Approximate values: calculated results with some random noise added.

Note on the C_{O}-Si_{Al} associate in α-aluminum oxide (remark: the host may rearrange around C_O–Si_Al(+7); C_O–Si_Al(+7) may not be converged; C_O(+6) may not be converged): pair binding energy (C_{O}^6+ + Si_{Al}^+ → (C_{O}-Si_{Al})^7+, isolated defects minus complex) with approximate HSE is about -2.05 eV.
For a system consisting of the H_{i} defect in hexagonal lanthana, the approximate HSE metastable E(-/0) - E_VBM is about 1.20 eV.
Estimated pair binding energy (neutral pair from neutral constituents, isolated defects minus complex) for the Si_{Al}-Si_{Al} associate in aluminum arsenide (approximate HSE): 0.32 eV.
Note on the Sb_{Si}-C_{i} associate in silicon: pair binding energy (neutral pair from neutral constituents, isolated defects minus complex) with approximate HSE is 0.72 eV.
The approximate r²SCAN result for the ΔE (substituting for Al in AlN atomic layer 2, relative to the main interface site) of Mn replacing Al or Ga at the interface of AlN grown on GaN(0001) (incorporated dose: 2.85x10^14 at/cm2) (remark: a nearly equal site gives another shift) is -0.03 eV.
Evaluating the segregation energy from bulk Ge for S substituting for Ge or Si at the interface of Ge grown on Si0.25Ge0.75(001) (incorporated dose: 0.79x10^14 at/cm2) (remark: the alloy is an ordered stand-in) with approximate r²SCAN gives -0.03 eV.
The metastable E(3-/2-) - E_VBM for the Ba_{Hf}-In_{Hf} associate in monoclinic hafnia (No. 14), according to approximate r²SCAN, is about 0.83 eV.
Approximate r²SCAN segregation energy normalised per defect for a Σ11(113) grain boundary in Ir with O in hole 3: -1.10 eV.
Within the approximate r²SCAN+rVV10 approximation, the interface separation energy for Sn(100) on top of ZnAl2O4(001) (remark: this method failed a lab check: a work of adhesion's change between two substrates) takes the value about 0.45 J/m^2.
